Compound & Space group & Method & Intraband plasma frequency [eV] \\
\hline
Ba$_{5}$PN$_{5}$ & C2/m & ML-r²SCAN & 0.81 \\
Sc7AlCo2Pd5 & Pnma & ML-r²SCAN & 2.62 \\
MgHfAgIn & P4mm & ML-r²SCAN & 4.73 \\
ZnTa3B4 & Imm2 & ML-r²SCAN & 4.11 \\
Zr2Pt2Ge & P4/mbm & ML-r²SCAN & 4.17 \\
Y$_{5}$Ga$_{2}$Ge & I4/mcm & ML-r²SCAN & 1.81 \\
Ta2VOs & Fm-3m & ML-r²SCAN & 4.66 \\
ScNb3Sn2C2 & P3m1 & ML-r²SCAN & 4.54 \\